Machine-learning estimates, not calculations

Within ML-estimated HSE06, a complex of silicon on the hafnium site and a manganese atom at an interstitial site in ferroelectric orthorhombic HfO2 is found to have a binding energy of the 0 complex of 1.2 eV.
A nearest-neighbor pair of a Sc atom occupying a Zr site and Ba at a Zr site in monoclinic ZrO2 was studied in ML-HSE06, where its binding energy, neutral complex from neutral partners equals 1.03 eV.